Approximate values from a learned model for known or invented materials

ML-r2SCAN predicts that La3Rh4Pd2 (C2/m, monoclinic) has an interband contribution to ε2 at 5 eV of 8.14.

ML-r2SCAN gives Y2Pd6Ge (P-3m1, trigonal) an interband contribution to ε2 at 5 eV of 6.66.

ML-r2SCAN predicts that Pd3Sb (Pm-3m, cubic) has an interband contribution to ε2 at 5 eV of 7.02.

ML-r2SCAN predicts that Er2BiO2 (I4/mmm, tetragonal) has an interband contribution to ε2 at 5 eV of 6.09.